## PbIn2S4 in C2/m
ML-r²SCAN results
mdh*: 1.07 m₀

## AuO3Sb in Fd-3m
ML-r²SCAN, of the electrons alone, at long wavelengths results
index of refraction (n): 2.23

## AgLa3S7Sn in P63
ML-r²SCAN shifted to the HSE06 gap results
n(589 nm): 2.71

## AgGa4HfPoSr3 in Pmma
ML-r²SCAN results
atomisation energy per atom: 3.40 eV atom⁻¹

## monoclinic NbSb2(20-1) on an orthorhombic perovskite BaTiO3(010) substrate
ML-r²SCAN+rVV10 with HSE06 band edges results
remark: this method failed a lab check
Schottky barrier height for holes: 3.29 eV

## CuGe16H18O10 in P-1
ML-r²SCAN+rVV10 results
energy offset ΔE to the next same-spin valence band: 0.262 eV

## AgIn3Sn2Te6Zn2 in Cm
ML-r²SCAN+rVV10 results
Debye temperature θD: 159 K

## As5Ba2Cu5PdTi in Pmmm
ML-r²SCAN results
imaginary dielectric function ε2(633 nm): 13.7

## Ti7Sn2O10 in P4mm
ML-r²SCAN results
net magnetic moment μ: 0.001 Bohr magnetons per atom

## FeGeNi2S3Sc in Pm
ML-r²SCAN results
bare intraband plasma frequency ħω_p: 1.43 eV

## NaTlF4 in Ccc2
ML-r²SCAN+rVV10 results
predicted lowest direct bandgap: 3.06 eV

## Al3Ca3Ga8 in Immm
ML-r²SCAN results
reflectivity (650 nm): 61.7 %